Estimates for ideal, clean interfaces

orthorhombic Cu2GeTe3(101)/hexagonal CuS(0001) by estimated r2SCAN+rVV10 → separation work 0.91 J/m2
L10 MnPt(101)/tetragonal PrOCl(001) by estimated r2SCAN+rVV10 (remark: this method failed a lab check: work of separation) → separation work 0.5 J/m2
orthorhombic CoB(001)/monoclinic Sb2AsS2(20-1) by estimated r2SCAN+rVV10 (remark: this method failed a lab check: work of separation) → separation work 1.94 J/m2
fcc Pd(111)/anti-Ruddlesden–Popper Ca4Bi2O(001) by estimated r2SCAN+rVV10 (remark: this method failed a lab check: work of separation) → separation work 2.07 J/m2
Cu(001) on Si-ended RuSi(111) (caesium chloride structure) by estimated r2SCAN+rVV10 (remark: this method has passed no lab check, and failed one on pairs that react) → ideal work of separation (W_sep) 3.25 J/m2
orthorhombic Bi2O2S(110)/tetragonal Tb2O2Te(101) by estimated r2SCAN+rVV10 → separation work 1.4 J/m2
CuPd(110)–ScN(001) (rock salt type) interface by estimated r2SCAN+rVV10 (remark: this method failed its lab check) → ideal work of separation (W_sep) 1.78 J/m2
tetragonal InGaP2(112) [zincblende (110)]/columbite CaNb2O6(100) by estimated r2SCAN+rVV10 → separation work 0.59 J/m2
Sr(111) on BN(0001) (layered boron nitride structure) by estimated r2SCAN+rVV10 (remark: this method failed its lab check) → ideal work of separation (W_sep) 0.26 J/m2
cubic ZrB12(100)/bcc Na(100) by estimated r2SCAN+rVV10 → separation work 1.5 J/m2
Im-3m Cr(100) on R-3m B6P(10-11) by estimated r2SCAN+rVV10 (remark: this method failed a lab check: work of separation) → separation work 4.07 J/m2
CuZn(110)–In2O3(110) (bixbyite structure) interface by estimated r2SCAN+rVV10 (remark: this method failed a lab check: a work of adhesion's change between two substrates) → ideal work of separation (W_sep) 1.57 J/m2